monoclinic Ba3CuTa2O9 (space group C2/m) | ML-r2SCAN shifted to the HSE06 gap | static refractive index n(0): 2.0
Li5Be18Al5Cu5Ru12 (space group I4/mmm) | ML-r2SCAN meta-GGA | elastic constant C33: 205 GPa
triclinic Li3AtH5SeS6Br5 (space group P-1) | ML-r2SCAN+rVV10 | universal anisotropy: 1.5
orthorhombic HfMg2CuIr2Al3 (space group Amm2) | ML-r2SCAN meta-GGA | best-axis ρλ: 11 ×10⁻¹⁶ Ω m²
tetragonal Sc5Pd2H6 (space group I4/mmm) | ML-r2SCAN meta-GGA | elastic constant C33: 180 GPa
tetragonal TmBi2O4F (space group P4/mmm) | ML-GW (G0W0@r2SCAN) (remark: 4f levels left out) | predicted SOC-corrected band gap: 2.7 eV
ScMg3Ag2 (space group Pmc21) | ML-r2SCAN meta-GGA | unscreened free-electron (Drude) plasma energy: 3.9 eV
rhombohedral Ta2AlCo (space group R3m) | ML-r2SCAN meta-GGA | maximum plasma energy ħω_p: 2.9 eV
cubic RbAg3 (space group Pm-3m) | ML-r2SCAN meta-GGA | total magnetic moment per atom: 0.00 μ_B/atom
orthorhombic Y3Rh4As4 (space group Immm) | ML-r2SCAN meta-GGA | volume-normalized absorption cross section of a small nanosphere in water (700–1350 nm): 5.3 μm²/μm³
orthorhombic La4Sm3Au (space group Pmm2) | ML-r2SCAN meta-GGA | interband ε2 at 0.75 eV: 59
tetragonal HgGa2Se4 (space group I-4) | ML-r2SCAN meta-GGA | predicted band-gap deformation potential dE_g/d ln V: -1.7 eV